Surrogate-model predictions

a barium fluoride (111)/zinc metatitanate (0001) junction was studied in surrogate r²SCAN+rVV10, where its W_sep equals 0.69 J/m2.

Within surrogate r²SCAN+rVV10, a ZrIr₃ (111)/tantalum tetratelluride (100) junction is found to have a W_sep of 1.92 J/m2.

R-3m KLaS2(10-11) on Fm-3m KF(100) was studied in surrogate r²SCAN+rVV10, where its W_sep equals 0.31 J/m2.

a TmAu (110)/copper disulfide (110) junction was studied in surrogate r²SCAN+rVV10, where its W_sep equals 2.87 J/m2.

a CuAu₃ (110)/NdPt₂ (110) junction was studied in surrogate r²SCAN+rVV10, where its W_sep equals 3.28 J/m2.

a ditungsten carbide (101)/Mo₃Ge (111) junction was studied in surrogate r²SCAN+rVV10, where its W_sep equals 5.19 J/m2.

Within surrogate r²SCAN+rVV10, a vanadium nitride (100)/molybdenum (110) junction is found to have a W_sep of 3.1 J/m2.

Within surrogate r²SCAN+rVV10, Fd-3m Bi2Ru2O7(111) on P63mc CdSe(10-10) (remark: this method failed a lab check: work of separation) is found to have a W_sep of 0.65 J/m2.